Estimates, from a fitted model

ML-estimated Young's modulus [gigapascals]:
Tb₂.₇₄Ca₂.₂₆Ge₄: 108
Cr₂.₁V₀.₉Si [Pm3̄n, cubic]: 321
Pd₂.₂₅Rh₁.₇₅: 233
Mg8Cu5: 83
SmCr₀.₈₆₀₇Y₀.₀₄₅₃Ge₃: 141
Ta₀.₇Ru₀.₃C: 447
Nd₂O₇SrTb₂: 163
Ca₂MnSn: 60
Ca3DyRhO6: 173
Ta₀.₅Ti₇.₅O₀.₀₂ [Im3̄m, cubic]: 80
Ta0.6Fe0.4: 264
H₅NNb₃Rb₃: 44.1
C₃N₂Nb₂Zr₃: 438
Ca₆HMn₂P₆: 86
Nb1.99Mn1.01: 173
Al₂SSe₄Sn: 42.9
NbO₇Yb₃: 197
Cu₃Zn: 123
RhGe₀.₉₉In₀.₀₁: 169
InSi₄: 101
Hf₀.₃₁Ti₀.₆₉N: 439
Au₅Yb₇: 49.0
FeO₄TiZr₄ [Fm3̄m, cubic]: 225
GdO₄Sb [Fm3̄m, cubic]: 167